Neither calculated nor measured, every value below is a machine-learned model's estimate of what the named method would find. Some random noise has been added.

Result for a complex of the Hf interstitial and a single Ag atom replacing Si at nearest-neighbour separation in silicon (remark: all defects neutral), ML-HSE06 level, pair binding energy: 2.0 eV.
The entry for a single N interstitial at an interface site in the HfN/Si(110) stack (remark: an idealized interface) records the ML-r2SCAN dopant segregation energy (best interface site relative to the semiconductor interior, negative if the interface is preferred) as about -2.0 eV.
The short answer is that the ML-HSE06 defect-defect binding energy for the first-neighbour pair formed by one Bi atom in place of a host Si atom and the H_i defect in SiGe (F-43m) (remark: all defects neutral) is 0.4 eV.
In this work, the interstitial binding energy (relative to the existing neutral cluster and a distant neutral interstitial, positive if bound) for the H interstitial bound to a monovacancy with three Ga substituted in its first shell in germanium at the ML-HSE06 level is 2.1 eV.
For the Co(0001)/Ta3N5(011) (pseudobrookite structure) stack with 0.57 ML of F between the layers (remark: this method failed its lab check), the work of separation (relaxed separated slabs minus the joined interface, per unit area, with the impurity on its preferred side) expected from ML-r2SCAN+rVV10 is about 1.2 J/m2.
With ML-HSE06, the neutral-interstitial binding energy for the N interstitial added to a cluster of one S substituted next to a vacancy in Si is about 4.5 eV.
The ML-r2SCAN data give the interface segregation energy (referenced to the dopant inside the semiconductor, negative if the best interface site attracts it) for a substitutional Sn atom where ZrGe meets Ge(110) (remark: an idealized interface) as -0.5 eV.
Note that the ML-HSE06 neutral-pair binding energy for Al2O3 (R-3c) with one Au atom in an interstitial position sitting right next to the Pt interstitial is 4.67 eV.
Density functional theory with ML-r2SCAN puts the dopant segregation energy (best interface site relative to the semiconductor interior, negative if the interface is preferred) for Sb at a site normally held by Si at the interface that Si(110) forms with ScAg (relaxed from COD 1509537) (remark: an idealized interface) at about -1.2 eV.
The ML-HSE06 number for the defect-pair binding energy of the nearest-neighbour pair of W on the Y sublattice and a single Hf interstitial in Y2O3 (remark: all defects neutral) is 1.8 eV.
For Fe occupying one Ge site with the Co-on-Ge substitution as its nearest neighbour in germanium, ML-HSE06 gives the binding energy (separated minus paired, all defects neutral) as 0.9 eV.
[ML-r2SCAN] The work of separation after relaxation for TiN(001) deposited over an amount of Cl equivalent to 0.50 ML on WSi2(001) (molybdenum disilicide structure) (remark: not checked against measurements) is about 1.9 J/m².
